Machine-learning estimates, not calculations

HfO2 (space group Pca21), Ni on Hf's site next to P on O's site / surrogate HSE / pair binding energy (neutral defects, positive if bound): 4.37 eV
diamond cubic Si (space group Fd-3m), Sb on Si's site next to interstitial Mn / ML-estimated HSE / pair binding energy ((Sb(Si)-Mn(i))^{•} from Sb(Si)^{•} + Mn(i)^{×}, positive if bound): 0.07 eV
3C-silicon carbide, aluminum at the silicon position adjacent to germanium at the silicon position / surrogate HSE / pair binding energy (neutral defects, positive if bound): -0.05 eV